Estimates, from a fitted model

# ML-estimated volume modulus [GPa]; ML-estimated highest optical phonon frequency [cm⁻¹]; ML-estimated melting temperature T_m [K]; ML-estimated Debye temperature [kelvins]; ML-estimated total thermal conductivity [W/(m K)]
Sc1.94La0.06O3 | 185, 699, 2610, 669, 9.1
Fe4Sb2O11 | 213, 771, 1696, 597, 14.0
Ba2Zr2TlPF18 | 32.3, 762, 860, 232, 0.74
LuInLi2 | 47.5, 337, 1151, 255, 29.6
Zr3N | 139, 519, 2183, 338, 13.3
Zr3SiC2 | 174, 613, 2744, 595, 27.8
Ba3CuRu2O9 [P6_3/mmc, no. 194] | 107, 736, 1638, 341, 1.69
SnSe3 | 27.1, 253, 851, 182, 1.53
Li2Sr3Zn2As6O21 | 72, 974, 1294, 385, 1.52
MgB2Br8 | 10.2, 728, 359, 131, 0.98
NaCeH2S2O9 | 49.7, 2105, 935, 391, 2.11
SrRuF6 | 49.6, 628, 927, 314, 1.42
Rb2Ga2Sb2S7 | 20.4, 410, 924, 190, 0.92
CrSF | 42.5, 467, 1290, 385, 7.1
NH4As4O6Cl | 25.0, 2040, 558, 270, 1.42
Cs2H2O8Pb2Si | 42.6, 1825, 915, 210, 1.08